ordered Cd$_{0.5}$Zn$_{0.5}$SiAs$_{2}$ in Pnma, orthorhombic by ML-r2SCAN => Debye temperature 333 K
ordered Mg$_{1.5}$Zn$_{7.5}$Ag$_{12}$Pt$_{5}$ in P4/mmm, tetragonal by ML-r2SCAN => Debye temperature 247 K